Surrogate-model predictions

We ran ML-r²SCAN+rVV10 on a film of monoclinic ZrS3(001) on hexagonal GaN(11-20) and found that its separation work is 0.35 J m⁻².

We ran ML-r²SCAN+rVV10 on a film of cubic FeRh(110) on tetragonal V3B2(201) and found that its separation work is 5.03 J m⁻².

We ran ML-r²SCAN+rVV10 on a film of MAX-phase Ti2GaN(0001) on CsCl-type YbPd(111) and found that its separation work is 3.5 J m⁻².

We ran ML-r²SCAN+rVV10 on I4/mmm Pt2Si(100) on P63/mmc Ti2AlC(0001) and found that its separation work is 4.6 J m⁻².

We ran ML-r²SCAN+rVV10 on a film of monoclinic Ta6S(100) on cubic SrMg(111) and found that its separation work is 1.9 J m⁻².

We ran ML-r²SCAN+rVV10 on a film of antifluorite Rh2P(110) on cubic GaSb(110) (remark: this method failed a lab check: work of separation) and found that its separation work is 1.86 J m⁻².

We ran ML-r²SCAN+rVV10 on a film of cubic Fe(110) on monoclinic HfZrO4(10-2) [ferroelectric hafnia (210)] (remark: this method failed a lab check: work of separation) and found that its separation work is 1.54 J m⁻².

We ran ML-r²SCAN+rVV10 on a film of monoclinic Ni3Sn4(100) on cubic NdSe(100) and found that its separation work is 1.95 J m⁻².

We ran ML-r²SCAN+rVV10 on a film of tetragonal CuAu(101) on δ-TaNi3(010) and found that its separation work is 3.53 J m⁻².

When R-3m Y2C(0001) on R-3m RbHoS2(0001) is calculated with ML-r²SCAN+rVV10 (remark: this method failed a lab check: work of separation), the separation work is 0.21 J m⁻².

We ran ML-r²SCAN+rVV10 on a film of trigonal Co2AlSi2(0001) on B1 ErAs(100) and found that its separation work is 1.48 J m⁻².

We ran ML-r²SCAN+rVV10 on Im-3m K(111) on P63/mmc Sm(0001) and found that its separation work is 0.6 J m⁻².

We ran ML-r²SCAN+rVV10 on a film of tetragonal Nb5Te4(100) on orthorhombic Bi2GeO5(100) (remark: this method failed a lab check: work of separation) and found that its separation work is 0.32 J m⁻².

When a film of orthorhombic Y4C5(110) on orthorhombic HfSi(001) is calculated with ML-r²SCAN+rVV10, the separation work is 2.64 J m⁻².

We ran ML-r²SCAN+rVV10 on a film of bct In(110) on orthorhombic HfTe5(010) and found that its separation work is 0.38 J m⁻².

When a film of trigonal TiTe2(0001) on tetragonal TaP(103) is calculated with ML-r²SCAN+rVV10, the separation work is 0.52 J m⁻².

When a film of rhombohedral SrSn2As2(0001) on cubic Nb3Sn(111) is calculated with ML-r²SCAN+rVV10, the separation work is 2.15 J m⁻².

We ran ML-r²SCAN+rVV10 on the ThO2(110) (fluorite structure)/Ni(001) interface (remark: this method failed a lab check: a work of adhesion's change between two substrates) and found that its ideal work of separation (W_sep) is 1.46 J m⁻².

When a film of rhombohedral RbNdS2(10-14) on rhombohedral CaCN2(01-12) is calculated with ML-r²SCAN+rVV10, the separation work is 0.47 J m⁻².

When a film of face-centered cubic Au(111) on chalcopyrite CuInTe2(110) is calculated with ML-r²SCAN+rVV10 (remark: this method failed a lab check: work of separation), the separation work is 1.07 J m⁻².

When a film of orthorhombic CaTi2O4(001) on cubic NbC(100) is calculated with ML-r²SCAN+rVV10, the separation work is 1.41 J m⁻².

We ran ML-r²SCAN+rVV10 on the BeO(10−10) (wurtzite structure)/Pt(111) interface (remark: this method failed a lab check: a work of adhesion's change between two substrates) and found that its ideal work of separation (W_sep) is 0.81 J m⁻².

We ran ML-r²SCAN+rVV10 on a film of B2 ThTe(110) on hexagonal Zr5Si3(10-10) and found that its separation work is 2.63 J m⁻².

We ran ML-r²SCAN+rVV10 on a film of NaCl-type NaI(100) on h-YInO3(10-10) and found that its separation work is 0.88 J m⁻².

We ran ML-r²SCAN+rVV10 on a film of rhombohedral Sr2NBr(0001) on orthorhombic InPO4(010) and found that its separation work is 1.13 J m⁻².

When a film of AlB2-type YbSi2(11-20) on monoclinic Ir4Si5(10-1) is calculated with ML-r²SCAN+rVV10, the separation work is 2.36 J m⁻².

We ran ML-r²SCAN+rVV10 on a film of tetragonal Nb5Te4(110) on NaCl-type KH(100) (remark: this method failed a lab check: work of separation) and found that its separation work is 0.27 J m⁻².

We ran ML-r²SCAN+rVV10 on a film of cubic MgAg(100) on cubic GaP(100) (remark: this method failed a lab check: work of separation) and found that its separation work is 1.85 J m⁻².

We ran ML-r²SCAN+rVV10 on a film of tetragonal Ni3P(100) on SiC(110) (F-43m) (remark: this method failed a lab check: work of separation) and found that its separation work is 3.15 J m⁻².

We ran ML-r²SCAN+rVV10 on a film of orthorhombic ZrPtGe(001) on cubic RuAl(100) and found that its separation work is 4.48 J m⁻².

We ran ML-r²SCAN+rVV10 on a film of tetragonal Hf2Ge(101) on tetragonal Ba3In2O6(001) (remark: this method failed a lab check: work of separation) and found that its separation work is 1.99 J m⁻².

When a film of orthorhombic LaRh(001) on α-Ga(100) is calculated with ML-r²SCAN+rVV10, the separation work is 2.31 J m⁻².